{"compound": "MgTeO4", "space_group": "P2/c", "method": "ML-r2SCAN", "shear modulus of elasticity [GPa]": 82}
{"compound": "TaY/amorphous ZrO2", "method": "ML-r2SCAN", "remark": "a learned potential made the glass", "unrelaxed work of separation [J m⁻²]": 4.16}
{"compound": "Gd7Cu16TaO32", "space_group": "C2", "method": "ML-r2SCAN+U", "predicted E_g [eV]": 0.35}
{"compound": "Mg (0001)/single-layer h-BN junction", "method": "ML-r2SCAN+rVV10 with HSE06 band edges", "remark": "this method failed a lab check", "Schottky barrier height for electrons [eV]": 2.53}
{"compound": "LiPr2Na3Te5", "space_group": "Cmcm", "method": "ML-r2SCAN+rVV10", "shear modulus of elasticity [GPa]": 18.4}
{"compound": "BaCaZnS3", "space_group": "Pnma", "method": "ML-r2SCAN+rVV10", "remark": "without LO-TO splitting", "highest phonon wavenumber at q = 0 (without LO–TO splitting) [cm-1]": 336}
{"compound": "Mg14VBi", "space_group": "P-6m2", "method": "ML-LDA", "shear modulus of elasticity [GPa]": 19.6}
{"compound": "a-Si-Ti-O-N (cation ratio Si:Ti = 77:23, N/(N+O) = 0.6)", "method": "ML-r2SCAN+rVV10", "remark": "a learned potential made the glass", "material density [g/cm³]": 3.09}
{"compound": "orthorhombic YCuS2 (100)/cubic Ag2O (100) junction", "method": "ML-r2SCAN+rVV10 with HSE06 band edges", "barrier height for holes going from the film to the substrate [eV]": 0.32}
{"compound": "Hf2Ti2VPbO12", "space_group": "P2_13", "method": "ML-HSE06", "high-frequency dielectric constant ε_∞": 4.84}
{"compound": "Fm-3m Al(111) on Fm-3m YB12(100)", "method": "ML-r2SCAN+rVV10", "remark": "this method failed a lab check", "ideal work of separation [J m⁻²]": 2.69}
{"compound": "HoS4", "space_group": "Cmmm", "method": "ML-r2SCAN", "r2SCAN plasma frequency [eV]": 3.90}
{"compound": "AuAlS2", "space_group": "I-42d", "system": "at 300 K", "method": "ML-r2SCAN", "isotope-pure lattice thermal conductivity (LTC) [W/m-K]": 0.56}
{"compound": "amorphous SiO2/HfO2 with an oxide layer of 50% Eu and 50% Nb", "method": "ML-r2SCAN", "remark": "a learned potential made the glass; this method failed a lab check; the HfO2 is largely crystalline", "change in threshold voltage [V]": -0.236}
{"compound": "Mg6Mn3In3H4Au2", "space_group": "P2/m", "method": "ML-r2SCAN", "electrical resistivity at 300 K [μΩ·cm]": 36.9}
{"compound": "P212121 BaSiO3(001) on Pnma LaScO3(001)", "method": "ML-r2SCAN+rVV10 with HSE06 band edges", "barrier height for holes going from the film to the substrate [eV]": -1.06}
{"compound": "iridium", "space_group": "Fm-3m", "system": "dilute Ag impurity", "method": "ML-r2SCAN", "enthalpy of dissolution of the solute from its elemental form [eV]": 1.61}
{"compound": "In0.125Ga0.875As0.75Sb0.25/In0.1875Al0.8125As0.6875Sb0.3125 heterojunction on a (001) InP substrate", "method": "ML-HSE06+SOC", "remark": "this method failed a lab check", "barrier height for electrons going from the first layer to the second layer [eV]": 0.71}
{"compound": "amorphous Si34Se45S21", "method": "ML-r2SCAN+rVV10", "remark": "a learned potential made the glass", "material density [g/cm³]": 2.82}
{"compound": "CsNpCl6", "space_group": "R-3", "method": "ML-HSE06", "predicted E_g [eV]": 2.47}
{"compound": "CsTaTeO6", "space_group": "P312", "method": "ML-r2SCAN", "total (electronic + ionic) dielectric constant": 9.8}
{"compound": "Fe (110)/Li2O (110) (antifluorite type) stack", "method": "ML-r2SCAN+rVV10 with HSE06 band edges", "Schottky barrier height for electrons [eV]": 3.13}
{"compound": "Mg6RhZn", "space_group": "I4/mmm", "system": "(1 1 0) surface", "method": "ML-r2SCAN", "work function Φ [eV]": 3.73}
{"compound": "Ba2In17", "space_group": "R-3m", "method": "ML-r2SCAN", "formation enthalpy [eV per atom]": -0.21}